Within ML-r²SCAN, TiRh3 on Si(110), with segregated Zn is found to have an interface energy E_int of -0.90 J m-2.

Y5Sn3 on 4H-SiC(0001) was studied in ML-r²SCAN, where its interface energy E_int equals 1.59 J m-2.

Within ML-r²SCAN, ScNi/In2AsP (001) is found to have an interface energy E_int of -0.83 J m-2.

Within ML-r²SCAN, Ta2B/O-terminated diamond (110) is found to have an interface energy E_int of -2.47 J m-2.

Within ML-r²SCAN, BeCu on InAlAs2(001) is found to have an interface energy E_int of 1.26 J m-2.

NiAs/ZnS (110) was studied in ML-r²SCAN, where its interface energy E_int equals 1.14 J m-2.

VRh/ZnO (0001) was studied in ML-r²SCAN, where its interface energy E_int equals -1.14 J m-2.

Within ML-r²SCAN, Yb3Si5/6H-SiC (0001) is found to have an interface energy E_int of 1.99 J m-2.

NiSi/diamond (110) was studied in ML-r²SCAN, where its interface energy E_int equals 3.95 J m-2.

Zr5Pb3/InAs (110) was studied in ML-r²SCAN, where its interface energy E_int equals -0.52 J m-2.

NbAl3/InGaAs2 (001) was studied in ML-r²SCAN, where its interface energy E_int equals 1.13 J m-2.

Within ML-r²SCAN, YRh2 on ZnTe(110) is found to have an interface energy E_int of 0.15 J m-2.